Estimated by a model fitted to DFT

ML-estimated r²SCAN+rVV10 gives Pm-3m TbMg(110) covered by C2/c Cu6Sn5(001) a work of separation W_sep of 2.23 J m⁻².
ML-estimated r²SCAN+rVV10 predicts that potassium(110)/vanadium carbide (001) (remark: this method has passed no lab check, and failed one on pairs that react) has a work of separation W_sep of 0.84 J m⁻².
ML-estimated r²SCAN+rVV10 predicts that I4/mmm indium(001) covered by I41md tantalum phosphide (103) has a work of separation W_sep of 1.3 J m⁻².
ML-estimated r²SCAN+rVV10 predicts that Pnnm osmium diantimonide (010) covered by P4/nmm lanthanum copper oxysulfide (001) has a work of separation W_sep of 1.06 J m⁻².
ML-estimated r²SCAN+rVV10 predicts that I4/mmm tungsten disilicide (001) covered by P63/mmc hafnium(10-11) has a work of separation W_sep of 4.37 J m⁻².
ML-estimated r²SCAN+rVV10 predicts that Pm-3n V3Ge(100) covered by P63/mmc zirconium(10-10) has a work of separation W_sep of 4 J m⁻².
ML-estimated r²SCAN+rVV10 predicts that Cmmm cadmium uranate (010) covered by P43212 yttrium pyrogermanate (001) has a work of separation W_sep of 1.01 J m⁻².
ML-estimated r²SCAN+rVV10 predicts that Pm-3m ThRh3(100) covered by Pnma iron monoboride (210) has a work of separation W_sep of 4.74 J m⁻².
ML-estimated r²SCAN+rVV10 predicts that silver(001)/C-terminated ditungsten carbide (110) (remark: this method has passed no lab check, and failed one on pairs that react) has a work of separation W_sep of 2.17 J m⁻².
ML-estimated r²SCAN+rVV10 predicts that Pna21 BiInO3(010) on P-4m2 InGaAs2(112) [zincblende (110)] has a work of separation W_sep of 1.34 J m⁻².
ML-estimated r²SCAN+rVV10 predicts that I-42d CuBSe2(101) on Pnma Sr2Sn(100) has a work of separation W_sep of 1.52 J m⁻².
ML-estimated r²SCAN+rVV10 predicts that C2/m Ti8Se3(001) covered by Pm-3m PrMg(110) has a work of separation W_sep of 2.15 J m⁻².